{"compound": "SnGa2Tc", "space_group": "No. 113", "method": "ML-r2SCAN+rVV10", "remark": "without LO-TO splitting", "maximum zone-center phonon frequency (no LO-TO splitting) [1/cm]": 294}
{"compound": "IrRhSr", "space_group": "No. 216", "method": "ML-DFT-r2SCAN", "remark": "without LO-TO splitting", "maximum zone-center phonon frequency (no LO-TO splitting) [1/cm]": 200}
{"compound": "Mn7Ti", "space_group": "No. 229", "method": "ML-DFT-r2SCAN", "remark": "without LO-TO splitting", "maximum zone-center phonon frequency (no LO-TO splitting) [1/cm]": 281}
{"compound": "MgSr2Si2O7", "space_group": "No. 14", "method": "ML-DFT-r2SCAN", "remark": "without LO-TO splitting", "maximum zone-center phonon frequency (no LO-TO splitting) [1/cm]": 1040}
{"compound": "ZnCd3Mg8S12", "space_group": "No. 1", "method": "ML-r2SCAN+rVV10", "remark": "without LO-TO splitting", "maximum zone-center phonon frequency (no LO-TO splitting) [1/cm]": 368}
{"compound": "KGe3AsP2", "space_group": "No. 9", "method": "ML-r2SCAN+rVV10", "remark": "without LO-TO splitting", "maximum zone-center phonon frequency (no LO-TO splitting) [1/cm]": 381}
{"compound": "Ga2PtCaO5", "space_group": "No. 63", "method": "ML-DFT-r2SCAN", "remark": "without LO-TO splitting", "maximum zone-center phonon frequency (no LO-TO splitting) [1/cm]": 744}
{"compound": "MnLaN2", "space_group": "No. 24", "method": "ML-DFT-r2SCAN", "remark": "without LO-TO splitting", "maximum zone-center phonon frequency (no LO-TO splitting) [1/cm]": 633}
{"compound": "CaB2S4", "space_group": "Cc", "method": "ML-r2SCANh", "remark": "without LO-TO splitting", "maximum zone-center phonon frequency (no LO-TO splitting) [1/cm]": 882}
{"compound": "Cu3Mg3MnO8", "space_group": "C2/m", "method": "ML-r2SCAN+rVV10", "remark": "without LO-TO splitting", "maximum zone-center phonon frequency (no LO-TO splitting) [1/cm]": 674}
{"compound": "K5Rb5Pb4F26", "space_group": "Cm", "method": "ML-DFT-r2SCAN", "remark": "without LO-TO splitting", "maximum zone-center phonon frequency (no LO-TO splitting) [1/cm]": 518}
{"compound": "Lu5Li2Rb3F20", "space_group": "No. 6", "method": "ML-DFT-r2SCAN", "remark": "without LO-TO splitting", "maximum zone-center phonon frequency (no LO-TO splitting) [1/cm]": 560}
{"compound": "In14Sr12O33", "space_group": "No. 1", "method": "ML-PBE0", "remark": "without LO-TO splitting", "maximum zone-center phonon frequency (no LO-TO splitting) [1/cm]": 677}
{"compound": "In2Cd3V4O12", "space_group": "No. 2", "method": "ML-DFT-r2SCAN", "remark": "without LO-TO splitting", "maximum zone-center phonon frequency (no LO-TO splitting) [1/cm]": 680}
{"compound": "Al9FeB2Pt5W4", "space_group": "No. 127", "method": "ML-DFT-r2SCAN", "remark": "without LO-TO splitting", "maximum zone-center phonon frequency (no LO-TO splitting) [1/cm]": 632}
{"compound": "Li10PuAuBr2O17", "space_group": "P-1", "method": "ML-DFT-r2SCAN", "remark": "without LO-TO splitting", "maximum zone-center phonon frequency (no LO-TO splitting) [1/cm]": 803}
{"compound": "GaBa3N3", "space_group": "No. 63", "method": "ML-DFT-r2SCAN", "remark": "without LO-TO splitting", "maximum zone-center phonon frequency (no LO-TO splitting) [1/cm]": 592}
{"compound": "Al2Mg5S8", "space_group": "No. 119", "method": "ML-DFT-r2SCAN", "remark": "without LO-TO splitting", "maximum zone-center phonon frequency (no LO-TO splitting) [1/cm]": 480}
{"compound": "Ta22N9", "space_group": "No. 61", "method": "ML-DFT-r2SCAN", "remark": "without LO-TO splitting", "maximum zone-center phonon frequency (no LO-TO splitting) [1/cm]": 660}
{"compound": "Si2S3O", "space_group": "No. 132", "method": "ML-r2SCAN+rVV10", "remark": "without LO-TO splitting", "maximum zone-center phonon frequency (no LO-TO splitting) [1/cm]": 936}
{"compound": "Ag6HgSe4", "space_group": "P63mc", "method": "ML-r2SCAN+rVV10", "remark": "without LO-TO splitting", "maximum zone-center phonon frequency (no LO-TO splitting) [1/cm]": 191}
{"compound": "GaKSb", "space_group": "No. 59", "method": "ML-DFT-r2SCAN", "remark": "without LO-TO splitting", "maximum zone-center phonon frequency (no LO-TO splitting) [1/cm]": 223}
{"compound": "RbCsO2", "space_group": "No. 189", "method": "ML-r2SCAN+rVV10", "remark": "without LO-TO splitting", "maximum zone-center phonon frequency (no LO-TO splitting) [1/cm]": 817}
{"compound": "CsNO3", "space_group": "No. 144", "method": "ML-DFT-r2SCAN", "remark": "without LO-TO splitting", "maximum zone-center phonon frequency (no LO-TO splitting) [1/cm]": 1413}
{"compound": "Ba2Sn", "space_group": "Pnma", "method": "ML-DFT-r2SCAN", "remark": "without LO-TO splitting", "maximum zone-center phonon frequency (no LO-TO splitting) [1/cm]": 117}
{"compound": "W2Ru2Cl4O7", "space_group": "No. 194", "method": "ML-r2SCAN+U", "remark": "without LO-TO splitting", "maximum zone-center phonon frequency (no LO-TO splitting) [1/cm]": 932}
{"compound": "SnBa3O", "space_group": "No. 221", "method": "ML-r2SCAN+rVV10", "remark": "without LO-TO splitting", "maximum zone-center phonon frequency (no LO-TO splitting) [1/cm]": 200}
{"compound": "BiTiLi", "space_group": "No. 62", "method": "ML-r2SCAN+rVV10", "remark": "without LO-TO splitting", "maximum zone-center phonon frequency (no LO-TO splitting) [1/cm]": 352}
{"compound": "NaY(BH4)4", "space_group": "P-42m", "method": "ML-r2SCAN+rVV10", "remark": "without LO-TO splitting", "maximum zone-center phonon frequency (no LO-TO splitting) [1/cm]": 2608}
{"compound": "PSeS6", "space_group": "No. 63", "method": "ML-r2SCAN+rVV10", "remark": "without LO-TO splitting", "maximum zone-center phonon frequency (no LO-TO splitting) [1/cm]": 622}
{"compound": "As2PdC2", "space_group": "P-3m1", "method": "ML-DFT-HSE06", "remark": "without LO-TO splitting", "maximum zone-center phonon frequency (no LO-TO splitting) [1/cm]": 1713}
{"compound": "Rb2TeI4", "space_group": "No. 14", "method": "ML-r2SCAN+rVV10", "remark": "without LO-TO splitting", "maximum zone-center phonon frequency (no LO-TO splitting) [1/cm]": 157}